Machine-learning estimates, not calculations

Within estimated r2SCAN+rVV10, Pm-3m ThTe(110) on Fd-3m HfW2(110) is found to have an interfacial work of separation of 3.2 J m-2. Within estimated r2SCAN+rVV10, spinel ZnCr2O4(100) on cubic KTaO3(100) is found to have an interfacial work of separation of 1.56 J m-2. bcc W(100) on tetragonal CrO2(101) was studied in estimated r2SCAN+rVV10, where its interfacial work of separation equals 3.79 J m-2. Within estimated r2SCAN+rVV10, the pseudobrookite-structured Ta3N5(011)–Re(0001) interface (remark: this method failed its lab check) is found to have an interfacial work of separation of 2.07 J m-2. orthorhombic Ni3B(010) on fluorite-type HgF2(111) was studied in estimated r2SCAN+rVV10 (remark: this method failed a lab check: work of separation), where its interfacial work of separation equals 2.26 J m-2. rhombohedral B6As(01-12) on loellingite FeAs2(001) was studied in estimated r2SCAN+rVV10, where its interfacial work of separation equals 3.31 J m-2. Within estimated r2SCAN+rVV10, hexagonal NbSi2(10-10) on monoclinic Sc2Si2O7(010) (remark: this method failed a lab check: work of separation) is found to have an interfacial work of separation of 1.75 J m-2. Within estimated r2SCAN+rVV10, α-CdP2(100) on tetragonal Ca4Sb2O(001) is found to have an interfacial work of separation of 0.61 J m-2. Within estimated r2SCAN+rVV10, the rutile-structured OsO2(110)–Ba(110) interface (remark: this method has passed no lab check, and failed one on pairs that react) is found to have an interfacial work of separation of 2.85 J m-2. 413 MAX phase AlTi4N3(0001) on orthorhombic CsPbBr3(010) was studied in estimated r2SCAN+rVV10 (remark: this method failed a lab check: work of separation), where its interfacial work of separation equals 2.01 J m-2. the Al-terminated aluminium diboride-structured AlB2(0001)–Ag(001) interface was studied in estimated r2SCAN+rVV10 (remark: this method has passed no lab check, and failed one on pairs that react), where its interfacial work of separation equals 2.19 J m-2. Within estimated r2SCAN+rVV10, Pm-3m TbMg(111) on R-3c AlF3(10-14) (remark: this method failed a lab check: work of separation) is found to have an interfacial work of separation of 1.37 J m-2. Within estimated r2SCAN+rVV10, monoclinic Pd7Se2(001) on rhombohedral CdCN2(01-12) (remark: this method failed a lab check: work of separation) is found to have an interfacial work of separation of 0.84 J m-2. tetragonal Hf3Si2(100) on fcc Th(111) was studied in estimated r2SCAN+rVV10, where its interfacial work of separation equals 2.68 J m-2. fcc Pd(100) on SiO2(001) (I-42d) was studied in estimated r2SCAN+rVV10 (remark: this method failed a lab check: work of separation), where its interfacial work of separation equals 1.69 J m-2. Mn5Si3-type Y5Si3(0001) on hexagonal Y5Ge3(0001) was studied in estimated r2SCAN+rVV10, where its interfacial work of separation equals 2.7 J m-2. orthorhombic Cu3Sn(001) on tetragonal Ba2ZrO4(001) was studied in estimated r2SCAN+rVV10 (remark: this method failed a lab check: work of separation), where its interfacial work of separation equals 0.97 J m-2. hexagonal PbI2(0001) on β-KBiS2(10-14) was studied in estimated r2SCAN+rVV10, where its interfacial work of separation equals 0.24 J m-2. Within estimated r2SCAN+rVV10, Cmcm CrB(111) on R-3m YOF(0001) (remark: this method failed a lab check: work of separation) is found to have an interfacial work of separation of 0.53 J m-2. β-Mn-type Mo3Al2C(110) on fcc Al(110) was studied in estimated r2SCAN+rVV10, where its interfacial work of separation equals 3.2 J m-2. P-4m2 InGaP2(112) [zincblende (110)] on Fd-3m MgAl2O4(110) was studied in estimated r2SCAN+rVV10, where its interfacial work of separation equals 1.2 J m-2. Within estimated r2SCAN+rVV10, Pnma IrGe(011) on Pc Ag2ZnSiO4(010) (remark: this method failed a lab check: work of separation) is found to have an interfacial work of separation of 1.97 J m-2. hexagonal NbSi2(10-10) on L21 Co2MnAl(110) was studied in estimated r2SCAN+rVV10, where its interfacial work of separation equals 3.56 J m-2. the rutile-structured RuO2(101)–Al3Sc(111) interface was studied in estimated r2SCAN+rVV10 (remark: this method has passed no lab check, and failed one on pairs that react), where its interfacial work of separation equals 4.17 J m-2. Pm-3m Ni3Si(110) on Fd-3m LaMg2(110) was studied in estimated r2SCAN+rVV10, where its interfacial work of separation equals 3.64 J m-2. P42/mnm IrO2(110) on P4/nmm SrTiN2(001) was studied in estimated r2SCAN+rVV10 (remark: this method failed a lab check: work of separation), where its interfacial work of separation equals 1.64 J m-2. Within estimated r2SCAN+rVV10, the Sr-terminated orthorhombic perovskite-structured SrSnO3(010)–Ag(001) interface (remark: this method failed a lab check: a work of adhesion's change between two substrates) is found to have an interfacial work of separation of 0.84 J m-2. Within estimated r2SCAN+rVV10, cubic LaPb3(100) on CsCl-type TmTl(100) is found to have an interfacial work of separation of 2.06 J m-2. cubic TbHg(110) on orthorhombic BaZnF4(010) was studied in estimated r2SCAN+rVV10 (remark: this method failed a lab check: work of separation), where its interfacial work of separation equals 0.87 J m-2. B2 HoRh(111) on orthorhombic YGe(001) was studied in estimated r2SCAN+rVV10, where its interfacial work of separation equals 2.74 J m-2. Within estimated r2SCAN+rVV10, Fm-3m TiN(100) on Pa-3 RuSe2(100) (remark: this method failed a lab check: work of separation) is found to have an interfacial work of separation of 1.29 J m-2. Within estimated r2SCAN+rVV10, Fm-3m Ni(111) on F-43m GaN(111)B (remark: this method failed a lab check: work of separation) is found to have an interfacial work of separation of 3.03 J m-2.